Surrogate-model predictions

formula & space group & case & theory & remark & result \\
\hline
θ-Al2O3 & - & nearest-neighbour pair of substitutional In on the Al site and Zr at a site normally held by Al & estimated HSE06 & - & binding energy, neutral complex from neutral partners 0.13 eV \\
polar orthorhombic HfO2 & - & lanthanum replacing a hafnium atom next to sulfur substituting for oxygen & ML-estimated HSE06 & shallow levels aren't counted & +5/+3 thermodynamic level (from VBM) 1.14 eV \\
diamond cubic Si & Fd-3m & Be on Si's site next to interstitial Na & estimated HSE06 & - & energy lowering upon pairing, Be_Si(-2) + Na_i(+1) → Be_Si–Na_i(-1) 0.95 eV \\
monoclinic ZrO2 & - & complex of As on the O sublattice and N substituting for O at nearest-neighbour separation & surrogate HSE06 & - & binding energy (positive if they attract) (As_O(+1) + N_O(-1) → As_O–N_O(0)) 1.31 eV \\
SiC & P63mc & interstitial cadmium diffusion, 4H, charge 0 & ML-estimated HSE06 & - & migration energy 1.17 eV \\